# Output of a DFT surrogate for materials that may not exist

1. bilayer InSiTe3: ML-r²SCAN+rVV10 (remark: this method failed a lab check) work of adhesion (W_ad) 0.260 J/m²
2. monoclinic Bi₂IrO₇ [P2₁/c, #14], neutral O vacancy (V_O), in the oxygen-rich limit: ML-r²SCAN+rVV10 ΔE_f 0.63 eV
3. P2/c InTaO₄(11-1) deposited on R-3 BaSnF₆(11-20): ML-r²SCAN+rVV10 with HSE06 band edges VBO (film relative to the substrate) 3.11 eV
4. monoclinic Zn₂MnPd₂O₈ [C2/m, #12]: ML-hybrid DFT (HSE06) high-frequency relative permittivity 6.32
5. trigonal MoB₃As₅ [P3m1, #156], temperature: 300: ML-DFT (r2SCAN) κ_L (avg., isotopically pure, 300 K, r2SCAN-BTE) 100 W/(m·K)
6. Cmcm CaAg(001)/Pnma LaYO₃(100) junction: ML-r²SCAN+rVV10 (remark: this method failed a lab check) ideal work of separation (W_sep) 1.21 J/m²
7. amorphous Si55Y31Al14 oxynitride with 15% N: ML-DFT (r2SCAN) (remark: a learned potential made the glass) E_form -2.92 eV per atom
8. rhombohedral Sb₈Tc₃Te₄S [R-3m, #166], neutral S vacancy (V_S), in the sulfur-rich limit: ML-r²SCAN+rVV10 ΔE_f 2.60 eV
9. monoclinic Sc₂Al₉In₁₀Ga₃O₃₆ [Cm, #8]: ML-DFT (r2SCAN) high-frequency relative permittivity 3.77
10. hexagonal W₃S₂Se₄ [P-6m2, #187], Se-on-W antisite defect (Se_W): ML-hybrid DFT (HSE06) (remark: further charges may be stable) transition level ε(+1/0) measured from the VBM 0.24 eV
11. tetragonal YMg₂Zr₂CuPd₃ [P4/mmm, #123]: ML-r²SCAN, quasi-harmonic to first order r2SCAN-calculated average linear thermal expansivity at T = 300 K 12.4 ppm/K
12. ScRe₂–diamond(110) interface: ML-r²SCAN with HSE06 band edges (remark: this method failed a lab check) n-type Schottky barrier height 4.21 eV